Na3SbSeTe3 (space group P6_3mc, hexagonal)
functional: ML-DFT-HSE06
estimated electronic band gap: 1.37 eV

BeS (space group P6_3/m, hexagonal)
functional: ML-r²SCAN+rVV10
effective mass of holes: 1.04 m_0

RbNa2PO4 (space group P4/mbm), at 300 K
functional: ML-r²SCAN+rVV10
κL (isotopically pure): 1.83 W m-1 K-1

Ti11Hf11C8O8 (space group P2/m, monoclinic)
functional: ML-DFT-r2SCAN
estimated electronic band gap: 0.00 eV

AlGaTeAs (space group R3m, rhombohedral)
functional: ML-DFT-HSE06
estimated electronic band gap: 1.11 eV

CsLi2F3 (space group Cmcm)
functional: ML-DFT-HSE06
estimated electronic band gap: 8.90 eV

TaS2Br2 homobilayer
functional: ML-r²SCAN+rVV10
remark: this method failed a lab check
work of separation: 0.224 J m⁻²

CoMnU3Cs2O13 (space group Pmm2, orthorhombic)
functional: ML-DFT-HSE06
estimated electronic band gap: 2.72 eV

Mo3WTe2S6 (space group P-6m2, hexagonal)
functional: ML-r²SCAN+rVV10
ΔEf: -0.77 eV atom⁻¹

Bi6CdO4(PO4)4 (space group P-1), at 300 K
functional: ML-DFT-r2SCAN
κL (isotopically pure): 1.08 W m-1 K-1

hilgardite-type Pb2B5O9I
functional: ML-DFT-HSE06
high-frequency dielectric constant: 3.85

Bi2ErO4F (space group P4/mmm, tetragonal)
functional: ML-DFT-HSE06
high-frequency dielectric constant: 4.70

B53P35Si12 glass
functional: ML-DFT-r2SCAN
remark: a learned potential made the glass
density: 4.09 g cm⁻³

Ti6InGaBi2 (space group Pm-3), (210) surface
functional: ML-DFT-r2SCAN
work function Φ: 3.96 eV

ZrAlOxNy glass (Zr:Al = 96:4, O:N = 77:23)
functional: ML-r²SCAN+rVV10
remark: a learned potential made the glass
density: 5.49 g cm⁻³

amorphous Ti43Si30Hf27 oxide
functional: ML-r²SCAN+rVV10
remark: a learned potential made the glass
modulus of elasticity in tension: 102 GPa

LaGaO3/PbTiO3 heterostructure, strained to KNbO3 (001)
functional: an ML model of a dielectric-dependent hybrid + spin-orbit coupling
remark: this method failed a lab check
conduction-band offset (PbTiO3 minus LaGaO3): -2.00 eV

ZnNiSr2 (space group Pnn2, orthorhombic)
functional: ML-DFT-r2SCAN
estimated electronic band gap: 0.00 eV

MoRh3/InGaP2(001) interface
functional: ML-DFT-r2SCAN
interfacial energy: 0.01 J m⁻²

HfSn3Pt4O16 (space group P1)
functional: ML-DFT-r2SCAN
ε(0): 13.4

BaC2 (space group C2/c, monoclinic)
functional: ML-DFT-r2SCAN
high-frequency dielectric constant: 3.43

NiGdAs2(100) surface (space group Pnma, orthorhombic)
functional: ML-RPBE
O adsorption energy (RPBE): -0.70 eV

Cd3Ag on a HfO2 substrate
functional: ML-DFT-r2SCAN
remark: a learned potential made the glass
unrelaxed work of separation: 0.57 J m⁻²

Fm-3m Cs2TeBr6(111) on R-3c Al2O3(0001)
functional: ML-r²SCAN+rVV10 with HSE06 band edges
valence-band offset (Cs2TeBr6 minus Al2O3): 0.53 eV